These calculated values have been blurred a little, so none is exact

Formula & Symmetry & Case & Functional & Remark & Result \\
\hline
ZnTe & F-43m & Au migration by the interstitial mechanism, zinc-blende, charge -1 & approximate r2SCAN & - & 3D migration energy barrier E$_m$ 0.02 eV \\
zircon-type ZrSiO$_4$ & - & interstitial tin diffusion, +4 charge state & approximate r2SCAN & In r2SCAN a form with the displaced host atom further from the guest, or the host further rearranged, lies up to 0.6 eV below the lowest compact form & migration barrier height along [0 0 1] 0.8 eV \\
ordered zinc-blende In$_{0.5}$Ga$_{0.5}$As & - & interstitial palladium diffusion, neutral & approximate r2SCAN & - & 2D migration barrier in the (0 0 1) plane 0 eV \\
TiO2 & I41/amd & Sn migration by the interstitial mechanism, anatase, charge +4 & approximate r2SCAN & In r2SCAN a form with the displaced host atom further from the guest, or the host further rearranged, lies up to 0.2 eV below the lowest compact form & 3D migration energy barrier E$_m$ 1.54 eV \\